Surrogate-model predictions

With ML-predicted HSE06, we obtain for Lu on Hf's site next to P on Hf's site in monoclinic HfO2 (P21/c) a neutral-state association energy of 4.27 eV.
Calculations on interstitially diffusing Mo carrying total charge +2 in InP (zinc-blende) with surrogate HSE06 yield a diffusion barrier of 1.35 eV.